Values estimated by a neural network.

When Pd2Ga3 [P-3m1] is calculated with ML-DFT (r2SCAN), the incompressibility is 126 GPa. When Ba5 O15 Sc1 Ti4 [Cm] is calculated with ML-DFT (LDA), the incompressibility is 148 GPa. When Sr2Cu2Mo2S9 [C2/c] is calculated with ML-r2SCAN+D4, the incompressibility is 29.2 GPa. We ran ML-DFT (r2SCAN) on W3TaIr4 [I4/mmm] and found that its incompressibility is 342 GPa. We ran ML-DFT-PBEsol on Ca1 In1 Mn4 [F-43m] and found that its incompressibility is 109 GPa. We ran ML-r2SCAN+rVV10 on Ba2 O6 Po1 Sn1 [Fm-3m] and found that its incompressibility is 145 GPa. When Al8 B1 C9 Y6 [Immm] is calculated with ML-DFT (r2SCAN), the incompressibility is 144 GPa. We ran ML-DFT (r2SCAN) on TiHgSb [P4/nmm] and found that its incompressibility is 64 GPa. When Cu4 Ti3 V1 [Pmmm] is calculated with ML-DFT (r2SCAN), the incompressibility is 137 GPa. We ran ML-DFT (r2SCAN) on Ga3 Ni2 Ti3 [C2/m] and found that its incompressibility is 141 GPa. We ran ML-r2SCAN+rVV10 on AgCuGa2Se4 [I-4] and found that its incompressibility is 67 GPa. When HfTiP2Te2 [Imm2] is calculated with ML-DFT (r2SCAN), the incompressibility is 88 GPa. When Mg3 Mn3 Sr2 [R3m] is calculated with ML-DFT (r2SCAN), the incompressibility is 31.2 GPa. When Cd2 F8 Zr1 [I-42m] is calculated with ML-DFT (r2SCAN), the incompressibility is 98 GPa. When As3 Ge3 Ta2 V1 [P1] is calculated with ML-DFT (r2SCAN), the incompressibility is 140 GPa. We ran ML-r2SCAN+rVV10 on GePTe3 [R3m] and found that its incompressibility is 35.9 GPa. We ran ML-DFT (r2SCAN) on K8SnO6 [I23] and found that its incompressibility is 31.5 GPa. When ordered RhIn0.5Ga0.5 [P4/mmm] is calculated with ML-r2SCAN+rVV10, the incompressibility is 195 GPa. When Cu3 Hf3 N1 [Fd-3m] is calculated with ML-DFT (r2SCAN), the incompressibility is 171 GPa. We ran ML-r2SCAN+rVV10 on Ni2PtTe6 [C2/m] and found that its incompressibility is 51.6 GPa. When S5 Sc2 Ti1 [C2/m] is calculated with ML-DFT (r2SCAN), the incompressibility is 51.7 GPa. When Ir3 P2 [P-4m2] is calculated with ML-DFT (LDA), the incompressibility is 278 GPa. When Al3 In3 Na6 O24 Te4 [P-1] is calculated with ML-DFT (r2SCAN), the incompressibility is 116 GPa. When glaserite-type K3ScV2O8 is calculated with ML-DFT (r2SCAN), the incompressibility is 57 GPa.